Source of all values: a machine-learned model estimating the named method's output, not calculations or measurements. Some random noise has been added.

ML-estimated r2SCAN | the Zn-on-Si substitution at the Si(001) face beneath a layer of RhSi (FeSi type) (remark: an idealized interface) | segregation energy (negative when the best interface site is more stable than a site inside the semiconductor) | -1.5 eV
The ML-estimated r2SCAN value of the segregation energy (energy change on moving the dopant from inside the semiconductor to its most stable interface site) for C on a host lattice site at the interface between Ta2Co and Si(111) (remark: an idealized interface) is -0.5 eV.
Result for vanadium at an interstitial site at the SiGe(110) face beneath a layer of Ti5Ge3 (remark: an idealized interface), ML-estimated r2SCAN level, dopant segregation energy (best interface site relative to the semiconductor interior, negative if the interface is preferred): about -1.8 eV.
The entry for Te occupying one Si site at the Si(110) face beneath a layer of Cr3Si (remark: an idealized interface) records the ML-estimated r2SCAN interface segregation energy (referenced to the dopant inside the semiconductor, negative if the best interface site attracts it) as about -1.7 eV.
Modelling a single C interstitial at the boundary between Si(001) and a film of CuS2 (remark: an idealized interface) with ML-estimated r2SCAN, one finds that the segregation energy is about -1.4 eV.
Density functional theory with ML-estimated r2SCAN puts the segregation energy (best interface site versus semiconductor bulk, negative values favour pile-up) for N substituting for Si at the interface of Si(110) with an overlayer of CaGe (remark: an idealized interface) at about -2.70 eV.
With exchange and correlation described by ML-estimated r2SCAN, the dopant segregation energy (positive if the dopant prefers the semiconductor interior to every interface site) for an extra Mn atom between lattice sites at the Ge(001) face beneath a layer of amorphous SiO2 (remark: an idealized interface; a learned potential made the glass) is -0.83 eV.
The table lists the ML-estimated r2SCAN segregation energy (dopant energy at the best interface site minus that inside the semiconductor) for the Fe_i defect at the interface of ScPt on Si(111) (remark: an idealized interface) as -0.9 eV.
For the best-site segregation energy (interface minus semiconductor interior) for one O atom in an interstitial position in the interfacial region of TaB2/Si(110) (remark: an idealized interface), the ML-estimated r2SCAN value is 0.1 eV.
If you need the interfacial segregation energy (energy at the preferred interface site, taking the semiconductor interior as zero) for substitutional Bi on the Si site located at the SiGe(110)/Sc3Si5 (AlB2 type with ordered vacancies) boundary (remark: an idealized interface), ML-estimated r2SCAN gives -1.86 eV.
Applied to Mo on Si(110) with the Sc_i defect at the interface (remark: an idealized interface), ML-estimated r2SCAN gives the dopant segregation energy (best interface site relative to the semiconductor interior, negative if the interface is preferred) as -2.4 eV.
At the ML-estimated r2SCAN level, the segregation energy per atom (most stable interface position minus a position inside the semiconductor) for the P-on-Si substitution where LaCu2 meets Si(001) (remark: an idealized interface) is about -1.78 eV.
The short answer is that the ML-estimated r2SCAN dopant segregation energy (positive if the dopant prefers the semiconductor interior to every interface site) for the CuZn/Si(111) heterointerface hosting S substituting for Si (remark: an idealized interface) is -1.7 eV.
With ML-estimated r2SCAN, the interfacial segregation energy (energy at the preferred interface site, taking the semiconductor interior as zero) for an interface between Sc and SiGe(110) containing As on a host lattice site (remark: an idealized interface) is -1.3 eV.
Checked the ML-estimated r2SCAN segregation energy for an extra Ta atom between lattice sites located at the Si(110)/CuTe (relaxed from COD 1526237) boundary (remark: an idealized interface) and got -2.6 eV.
ML-estimated r2SCAN predicts the segregation energy (dopant energy at the best interface site minus that inside the semiconductor) for a substitutional Sn atom at the interface that Si(111) forms with Y (hcp) (remark: an idealized interface) to be about -0.9 eV.
The short answer is that the ML-estimated r2SCAN minimum segregation energy (interface minus semiconductor interior, at the most favourable site) for an interface between TaPt2 and Si(001) containing O at an interstitial site (remark: an idealized interface) is about -0.78 eV.
Note that the ML-estimated r2SCAN energy of segregation (dopant at the optimal interface site minus dopant in the semiconductor) for a substitutional In atom at the buried interface of MoN-covered Si(001) (remark: an idealized interface) is -0.81 eV.
